Compound; Theory; Remark; Unrelaxed work of separation [J/m²]
crystalline RuW electrode on HfSiO4, interfacial oxygen 7 nm⁻²; ML-r²SCAN; a learned potential made the glass; 1.13
largely disordered LaNb electrode on HfO2; ML-r²SCAN; a learned potential made the glass; 3.43
Y3Nb on amorphous Al2O3; ML-r²SCAN; a learned potential made the glass; 3.91
La3Mg on amorphous ZrO2; ML-r²SCAN; a learned potential made the glass; 3.57
BaRu electrode on HfO2; ML-r²SCAN; a learned potential made the glass; 2.08
Ru3Ti on amorphous HfSiO4; ML-r²SCAN; a learned potential made the glass; 1.69
Ti3Ba electrode on SiO2; ML-r²SCAN; a learned potential made the glass; 2.38
LaPt electrode on Al2O3; ML-r²SCAN; a learned potential made the glass; 2.33